# Estimates from a network trained on simulations for known or invented materials (not simulated directly)

[ML-r2SCAN with hybrid band edges] Ta0.7Pr0.3O2.2/GaN stack (remark: a learned potential made the glass; this method failed a lab check; 4f levels left out): electron barrier = 1.57 eV
[ML-r2SCAN meta-GGA] ScPd3 (space group Pm-3m) (remark: without LO-TO splitting): top optical phonon = 215 cm⁻¹
[ML-r2SCAN+rVV10] TlYSnBr6 (space group P-31c): energy of formation = -1.42 eV per atom
[ML-r2SCAN+rVV10] NaGe2Te3 (space group Pnma): energy of formation = -0.30 eV per atom